Estimates, from a fitted model

# ML-estimated polycrystalline bulk modulus [GPa]; ML-estimated highest phonon frequency ω_max [cm⁻¹]; ML-estimated Debye temperature [K]; ML-estimated volume per atom [Å³]
LiNiF3 | 83 560 522 10.0
CaMnH9 | 35.7 2100 527 8.3
K2TmPdCl7 | 18.4 350 181 27
CrFeCu | 139 290 422 12.3
LaAgAs0.2Sb1.8 | 71 160 257 26
HoInO3 | 167 620 407 13.9
SrSiI2O8 | 57 900 316 14.4
Sr(HO)2 | 31.8 3900 337 12.0
TeS | 17.0 320 166 28
ZnSe0.69O0.31 | 82 430 296 19.0
tetragonal CsCuN (space group P4/nmm, #129) | 26.1 900 167 25
Sb2N (space group P63/mmc) | 51 450 242 21
Fe5Mn3C8 | 181 910 575 9.1
Tm0.95Ho0.05 | 45.9 140 192 30
Bi2TeBr | 37.1 140 131 34
DyAs3 | 71 230 266 21
Ta0.1W0.9 | 299 240 368 16.0
K2PrRuV3O12 | 60 960 329 15.5
KHCl2 | 15.1 1300 229 24
YNdO3 | 149 610 445 14.7
Hf0.9Zr0.1CoSb | 142 250 346 18.4
RbSmFe4O8 | 105 800 396 14.1
Al5Cu6 | 119 360 422 13.6
Al2CuS4 (space group Fd-3m) | 94 450 396 17.4